Estimates for ideal, clean interfaces

- copper(001) on top of hafnium disilicide (101): estimated r2SCAN+rVV10 (remark: this method has passed no lab check, and failed one on pairs that react) work of separation W_sep 3 J/m²
- cobalt distannide (101)/tungsten carbide (10-10) interface: estimated r2SCAN+rVV10 work of separation W_sep 2.4 J/m²
- YPd3(110)/Hf3AlN(001) interface: estimated r2SCAN+rVV10 work of separation W_sep 4.1 J/m²
- erbium(10-11)/magnesium chloride (0001) interface: estimated r2SCAN+rVV10 (remark: this method failed a lab check: work of separation) work of separation W_sep 0.4 J/m²
- AlGaN2(100) [wurtzite (11-20)]/potassium trisulfide (010) interface: estimated r2SCAN+rVV10 work of separation W_sep 0.9 J/m²
- titanium nitride (100)/cubic boron nitride (100) interface: estimated r2SCAN+rVV10 (remark: this method failed a lab check: work of separation) work of separation W_sep 2 J/m²
- P63mc AlN(10-10) on P2/c InTaO4(010): estimated r2SCAN+rVV10 work of separation W_sep 2.2 J/m²
- indium monotelluride (111)/Gd2BiO2(103) interface: estimated r2SCAN+rVV10 work of separation W_sep 0.7 J/m²
- Pnma SrGd2O4(001) on Fd-3m Y2Ti2O7(110): estimated r2SCAN+rVV10 work of separation W_sep 1.4 J/m²
- nickel disilicide (111)/barium peroxide (001) interface: estimated r2SCAN+rVV10 (remark: this method failed a lab check: work of separation) work of separation W_sep 2.2 J/m²
- barium trisulfide (101)/thorium dioxide (111) interface: estimated r2SCAN+rVV10 work of separation W_sep 0.6 J/m²
- F-43m AlP(111)A on I41/a SrZnF4(001): estimated r2SCAN+rVV10 work of separation W_sep 1.3 J/m²
- Ni3Ge(111)/calcium chloride (100) interface: estimated r2SCAN+rVV10 (remark: this method failed a lab check: work of separation) work of separation W_sep 0.5 J/m²
- Ba3SnO(100)/TiIr3(100) interface: estimated r2SCAN+rVV10 work of separation W_sep 2.7 J/m²
- bismuth telluride (0001)/Mg4Ta2O9(0001) interface: estimated r2SCAN+rVV10 work of separation W_sep 0.4 J/m²
- Pt3Ge2(100)/BaO2H2(001) interface: estimated r2SCAN+rVV10 (remark: this method failed a lab check: work of separation) work of separation W_sep 0.9 J/m²